Estimated by a model fitted to DFT

crystal; space group; system; method; remark; result
InGaZnO4; P2/m; Sc on In's site next to interstitial K, an ordered alloy; ML-HSE06; -; E_b (Fermi level in the middle of the gap, energy released on pairing) 0.12 eV
wurtzite GaN; -; vacancy–La complex (V(Ga)–La(Ga)); estimated HSE06; shallow levels aren't counted; triple acceptor level (2−/3−) above E_v 2.31 eV
2H-MoS2; #194; Ga–B complex (Ga(Mo)–B(Mo)); surrogate HSE06; -; E_b (B(Mo)[−] + Ga(Mo)[2−] ⇌ (B(Mo)-Ga(Mo))[3−], energy released on pairing) -0.12 eV
Si-I; -; Ni–Co complex (Ni(i)–Co(i)); ML-estimated HSE06; -; E_b (neutral pair from neutral constituents, energy released on pairing) 0.18 eV
tetragonal rutile O2Sn; -; Lu–Ca complex (Lu(Sn)–Ca(Sn)); ML-predicted HSE06; shallow levels aren't counted; acceptor level (0/−) above E_v 1.16 eV
α-quartz O2Si; #154; Be–Cd complex (Be(i)–Cd(Si)); ML-HSE06; -; E_b (Cd(Si)[2−] + Be(i)[0] ⇌ (Cd(Si)-Be(i))[2−], energy released on pairing) 1.1 eV
rhombohedral AlLaO3; #167; interstitial Sb diffusion, charge state +3; surrogate r²SCAN; -; migration barrier 1.84 eV
h-BN; P63/mmc; Ba on B's site next to O on N's site; ML-predicted HSE06; -; E_b (Ba(B)[+] + O(N)[+] ⇌ (Ba(B)-O(N))[2+], energy released on pairing) 1.23 eV
monoclinic HfO2; #14; interstitial Sc diffusion, charge state +3; ML-predicted r²SCAN; -; migration barrier 2.44 eV
α-Al2O3; -; Al–Te complex (Al(i)–Te(O)); surrogate HSE06; -; E_b (Te(O)[0] + Al(i)[3+] ⇌ (Te(O)-Al(i))[3+], energy released on pairing) 0.76 eV
wurtzite AlN; #186; Mn–Ga complex (Mn(Al)–Ga(Al)); ML-predicted HSE06; -; E_b (neutral pair from neutral constituents, energy released on pairing) 0.01 eV
β-Ga2O3; #12; O–Ta complex (O(i)–Ta(Ga)); ML-HSE06; -; E_b (Ta(Ga)[2+] + O(i)[0] ⇌ (Ta(Ga)-O(i))[2+], energy released on pairing) 0.34 eV